Approximate values from a learned model for real and hypothetical materials (not calculations).

Calculations on amorphous 71La$_2$O$_3$–22In$_2$O$_3$–7Ga$_2$O$_3$ (mol%) with ML-r2SCAN+rVV10 (remark: a learned potential made the glass) yield a formation energy of -3.2 eV/atom.